Machine-learning estimates, not calculations

- monoclinic HfO2, nearest-neighbor pair of an extra, interstitial Be atom and Sc replacing a Hf atom: ML-estimated HSE06 (remark: shallow levels aren't counted) energy of the +2/+1 transition above the valence band top 0.06 eV
- w-AlN, first-neighbour pair formed by one C atom in place of a host N atom and an interstitial Fe atom: ML-HSE06 (remark: shallow levels aren't counted) +1/0 level, VBM-referenced 2.34 eV